Estimated by a model fitted to DFT

With ML-HSE06, we obtain for a Sc substitutional on Ga complexed with the N self-interstitial in wurtzite gallium nitride an association energy for neutral pair from neutral constituents (positive = bound) of 0.52 eV. Calculations on a Sn substitutional on Zr complexed with a W substitutional on Zr in monoclinic zirconium dioxide with estimated HSE06 yield an association energy for Sn_Zr^{0} + W_Zr^{0} -> (Sn_Zr-W_Zr)^{0} (positive = bound) of 0.09 eV. Calculations on a W substitutional on Hf complexed with a Li interstitial defect in monoclinic hafnia [P21/c, #14] with ML-estimated HSE06 (remark: shallow levels aren't counted) yield a (0/-2) level relative to the valence band maximum of 5.14 eV. With ML-predicted HSE06, we obtain for a Na substitutional on Si complexed with a Sb substitutional on Si in quartz (silica) [P3221, #154] an association energy for Na_Si^{+1} + Sb_Si^{+1} -> (Na_Si-Sb_Si)^{+2} (positive = bound) of 0.32 eV. Calculations on an As substitutional on O complexed with an Y substitutional on Zn in wurtzite zinc oxide with ML-estimated HSE06 yield an association energy for As_O^{-1} + Y_Zn^{+1} -> (As_O-Y_Zn)^{0} (positive = bound) of 0.55 eV. With estimated r²SCAN, we obtain for I migration by the vacancy mechanism in CdTe [F-43m] (zinc-blende, on Te's site, paired with a vacancy of Te, charge +3) a migration barrier of 1.27 eV. With estimated HSE06, we obtain for a F substitutional on As complexed with a Nb substitutional on Ga in zincblende gallium arsenide [F-43m, #216] (remark: shallow levels aren't counted) a (+2/0) level relative to the valence band maximum of 0.59 eV. With ML-HSE06, we obtain for a Mg substitutional on W complexed with a Be interstitial defect in 2H-tungsten diselenide an association energy for Mg_W^{-2} + Be_i^{+1} -> (Mg_W-Be_i)^{-1} (positive = bound) of 2.3 eV. With estimated HSE06, we obtain for Sb on C's site next to interstitial Cu in 4H-SiC [P63mc] an association energy for Fermi level at the conduction band minimum (positive = bound) of 0.84 eV. With surrogate HSE06, we obtain for a C substitutional on P complexed with an In substitutional on Ga in zincblende gallium phosphide [F-43m, #216] an association energy for neutral pair from neutral constituents (positive = bound) of 0.09 eV. Calculations on a Mg substitutional on Sn complexed with a Ti substitutional on Sn in α-tin monoxide with ML-estimated HSE06 yield an association energy for neutral pair from neutral constituents (positive = bound) of 0.05 eV. Calculations on a Co interstitial defect complexed with a K interstitial defect in diamond cubic silicon [Fd-3m, #227] with ML-estimated HSE06 (remark: shallow levels aren't counted) yield a (+1/0) level relative to the valence band maximum of 1.06 eV. Calculations on a Cd substitutional on Si complexed with a Ta substitutional on Si in β-silicon nitride with ML-HSE06 yield an association energy for Cd_Si^{-1} + Ta_Si^{+1} -> (Cd_Si-Ta_Si)^{0} (positive = bound) of 0.91 eV. With ML-estimated HSE06, we obtain for substitutional Cu complexed with a H interstitial defect in carbon (C) [Fd-3m, #227] an association energy for neutral pair from neutral constituents (positive = bound) of 3.22 eV. With ML-estimated HSE06, we obtain for S on O's site next to Te on O's site in beta-Ga2O3 [C2/m] (remark: shallow levels aren't counted) a (+4/+2) level relative to the valence band maximum of 1.12 eV. With ML-estimated HSE06, we obtain for an As substitutional on Ca complexed with an O substitutional on F in fluorite calcium fluoride an association energy for As_Ca^{-3} + O_F^{-1} -> (As_Ca-O_F)^{-4} (positive = bound) of -0.63 eV.